Calculated results with some random noise added

Q: What does approximate HSE06 give for a complex of the H_i defect and the Y_Zr substitutional defect at nearest-neighbour separation in monoclinic ZrO2?
A: The binding energy (positive if they attract) (Y_Zr(0) + H_i(+1) → Y_Zr–H_i(+1)) is 0.25 eV.

Task: estimate the approximate HSE06 result for a complex of substitutional P on the C sublattice and S replacing a C atom in 4H-SiC.
Answer: energy gain upon P_C(+1) + S_C(0) → P_C–S_C(+1) -0.22 eV

Q: What does approximate HSE06 give for the As_Ge-O_i pair in diamond-cubic Ge (Fd-3m)?
A: The charge-conserving binding energy for As_Ge(+1) + O_i(0) → As_Ge–O_i(+1) is 0.06 eV.

Q: What does approximate HSE06 give for Al on Si's site next to Ti on Si's site in β-Si3N4?
A: The neutral-state association energy is -0.08 eV.

Q: What does approximate HSE06 give for the O_C-P_C complex in C (Fd-3m)?
A: The binding energy (positive if they attract) (O_C(+1) + P_C(+1) → O_C–P_C(+2)) is -0.73 eV.

Q: What does approximate HSE06 give for the 1NN complex of the Cl-on-O substitution with one In atom in place of a host Zn atom in wurtzite ZnO (P63mc)?
A: The binding energy with the Fermi level at the valence band's top is -0.43 eV.

Q: What does approximate HSE06 give for a complex of C replacing a N atom and substitutional O on the N sublattice in wurtzite AlN?
A: The Fermi-level-dependent binding energy at mid-gap is 0.7 eV.

Q: What does approximate HSE06 give for the Si_In-V_In pair in CuAu-I ordered InGaAs2 (P-4m2) (an ordered alloy) (remark: v_In can rearrange into a lower defect)?
A: The binding energy (positive if they attract) (Fermi level at the conduction band's bottom) is 0.73 eV.